Machine-learning estimates, not calculations

compound	theory	remark	work of separation W_sep [J/m²]
Pnma Ba3GeO(010) on P63mc MgTe(11-20)	ML-predicted r2SCAN+rVV10	-	0.87
CrB-type NiB(010) grown on rhombohedral double perovskite Ba₂BiSbO₆(01-12)	ML-predicted r2SCAN+rVV10	this method failed a lab check: work of separation	0.72
Pm-3m LaZn(110) on Pnma Nb2C(011)	ML-predicted r2SCAN+rVV10	-	2.45
C2/m Pt3Si(10-1) on Cmc21 BaZnF4(110)	ML-predicted r2SCAN+rVV10	this method failed a lab check: work of separation	1.19
hexagonal LiPd(0001) grown on tetragonal TlInTe₂(110)	ML-predicted r2SCAN+rVV10	this method failed a lab check: work of separation	1.66
Pm-3m MgPd(111) on R-3 YI3(0001)	ML-predicted r2SCAN+rVV10	this method failed a lab check: work of separation	0.57
monoclinic Bi₂Se₃O₁₀(100) grown on rhombohedral AlF₃(01-12)	ML-predicted r2SCAN+rVV10	-	0.51
P63mc CdSe(0001)A on P-3m1 CaZn2As2(10-11)	ML-predicted r2SCAN+rVV10	-	0.55
AgMg(110) coating on MgWO₄(010)	ML-predicted r2SCAN+rVV10	this method failed a lab check: a work of adhesion's change between two substrates	0.7
D03-ordered Fe₃Al(100) grown on orthorhombic SrHfO₃(010)	ML-predicted r2SCAN+rVV10	this method failed a lab check: work of separation	2.03
orthorhombic Ru₂Si(001) grown on orthorhombic YSi(010)	ML-predicted r2SCAN+rVV10	-	3.54
Fd-3m MgCu2(110) on Fm-3m NaBr(100)	ML-predicted r2SCAN+rVV10	this method failed a lab check: work of separation	0.62
B2 YbIn(100) grown on monoclinic Ga₂Se₃(010)	ML-predicted r2SCAN+rVV10	this method failed a lab check: work of separation	2.13
Pnma FeB(001) on F-43m GaN(100)	ML-predicted r2SCAN+rVV10	this method failed a lab check: work of separation	3.84
tetragonal WSi₂(001) grown on M'-type GdTaO₄(010)	ML-predicted r2SCAN+rVV10	this method failed a lab check: work of separation	1.54
NiAs-type RhTe(10-10) grown on tetragonal TaO₂(101)	ML-predicted r2SCAN+rVV10	-	0.72